## a-(SiO2)0.549(SrO)0.352(Ta2O5)0.099
ML-HSE06 results
remark: a learned potential made the glass
estimated bandgap with tail states: 5.2 eV

## La6Nb2Ni5Ir (P4/mmm), (113) surface
ML-r2SCAN+rVV10 results
E_vac − EF: 3.0 eV

## V2MnRu (Fm-3m), (331) surface
ML-r2SCAN results
E_vac − EF: 4.2 eV

## amorphous Si59N41 oxynitride with 45% N
ML-r2SCAN+rVV10 results
remark: a learned potential made the glass
Young's modulus (Y): 156 GPa